Task: estimate the ML-HSE06 + SOC result for In0.25Al0.125Ga0.625As/Al0.9375Ga0.0625P on GaP0.9375Sb0.0625(001) (remark: this method failed a lab check).
Answer: conduction band offset (Al0.9375Ga0.0625P relative to In0.25Al0.125Ga0.625As) -0.29 eV

Task: estimate the ML-r²SCAN result for amorphous iron-chromium-boron alloy (44 at.% Fe, 19 at.% Cr and 37 at.% B) (remark: a learned potential made the glass; the modulus is about 15% above a fully relaxed glass's).
Answer: Young modulus 214 GPa

Task: estimate the ML-r²SCAN result for the (001) surface of Ca2Cr2AsO in P-1.
Answer: work function 2.49 eV

Q: What does ML-HSE give for the (110) surface plane of SrSnO3 (strontium stannate) in Pm-3m (from the bulk band edges)?
A: The IP is 7.63 eV.